Estimates for ideal, clean interfaces

[estimated r2SCAN+rVV10] chromium (100) (Im-3m)/dysprosium (10-10) (P63/mmc) junction: work per unit area to separate the interface into two free surfaces = 2.59 J/m²